At the ML-r2SCAN+rVV10 level, Fm-3m MgS(100) on F-43m CuI(100) (remark: this method failed a lab check) shows a work of separation of 0.40 J m⁻². According to ML-r2SCAN+rVV10, the HfTe2/1L-HfS2 contact has a work of separation without relaxation of 0.22 J m⁻². According to ML-r2SCAN+rVV10, cubic GaAs(100) on top of cubic CoSi2(110), lattice match 2 (remark: this method failed a lab check) has a work of separation of 2.08 J m⁻². According to an ML model of a learned potential, a-Se-Te-Sb-Ga (38 at.% Te, 9 at.% Sb and 8 at.% Ga, balance Se) has a mass density of 5.19 g/cm3. According to ML-DFT (r2SCAN), plutonium cobalt silicide (Pu2Co3Si) (P4/mmm, tetragonal) has an estimated band gap of 0.00 eV. According to ML-DFT (r2SCAN), La25Ta2Nb3N30 (P-62m) has a shear modulus G of 65 GPa. At the ML-r2SCAN+rVV10 level, amorphous Hf48La30Ga22 oxide (remark: a learned potential made the glass) shows an E_form of -3.42 eV/atom. At the ML-hybrid DFT (HSE06) level, S on As's site in HoAsO4 (I41/amd) (remark: further charges may be stable; 4f levels left out) shows a (0/+) defect level above the top of the valence band of 4.66 eV. At the ML-HSE06 + spin-orbit coupling level, the junction between In0.25Al0.5Ga0.25N and GaN on a (0001) Al0.1875Ga0.8125N substrate (remark: this method failed a lab check) shows an Ec(GaN) - Ec(In0.25Al0.5Ga0.25N) of 0.17 eV. According to ML-r2SCAN+D4, the (11-20) facet of Cu2BiSbSe4 (P3m1, trigonal) has an IP of 4.79 eV. According to ML-r2SCAN+rVV10 with HSE06 band edges, an orthorhombic VB(010)/monoclinic YTaO4(11-1) stack, lattice match 2 (remark: this method failed a lab check) has a Schottky barrier Φn of 1.27 eV. At the ML-hybrid DFT (HSE06) level, CdZnGe2As2Sb2 (C2) shows an estimated band gap of 0.34 eV. According to ML-DFT (r2SCAN), the (3-1-21) facet of intermetallic Co15Al13 (R-3, rhombohedral) has a work function of 4.53 eV. According to ML-DFT (r2SCAN), a neutral O monovacancy in pyrochlore dysprosium stannate (at the O-rich extreme) has a defect formation energy of 4.58 eV. At the ML-r2SCAN with HSE06 band edges level, Pt3Ga on diamond(110) (remark: this method failed a lab check) shows a Schottky barrier Φn of 4.22 eV. At the ML-DFT (r2SCAN) level, the (100) facet of Zr7Sr28SiO44 (I2_13, cubic) shows an IP of 3.96 eV.